Machine-learning estimates, not calculations

With estimated HSE, we obtain for Ru migration by the interstitial mechanism in HfO2 in P21/c (monoclinic, charge +4) a migration barrier of 3.23 eV.
Calculations on Mg on the Si site next to the Mn interstitial in 4H-SiC with surrogate HSE (remark: shallow levels aren't counted) yield a double donor level (2+/+) above E_v of 0.1 eV.